| Formula | Symmetry | Method | sum of IR intensities [km/mol] |
|---|---|---|---|
| Y3LuGeRu3O14 | P21/m | ML-r2SCAN and HSE06 | 21978 |